Estimates for ideal, clean interfaces

F-43m BP(110) on Pnma Ca3SiO(001); estimated r2SCAN+rVV10; work of separation (WoS) 1.21 J m⁻²
I4/mcm W2B(001) on Fd-3m LaRu2(100); estimated r2SCAN+rVV10; work of separation (WoS) 4.65 J m⁻²
Immm RbO(011) on R-3m Cs2O(0001); estimated r2SCAN+rVV10; work of separation (WoS) 0.14 J m⁻²
cubic ErSb (100) deposited on tetragonal Mo2N (101); estimated r2SCAN+rVV10; work of separation (WoS) 2.8 J m⁻²